Surrogate-model predictions for real and hypothetical materials

When Pb$_{3}$CeCa$_{4}$Na$_{8}$F$_{32}$ (space group P$\bar{1}$) is calculated with ML-r²SCAN, the CBM effective mass is 15 m0.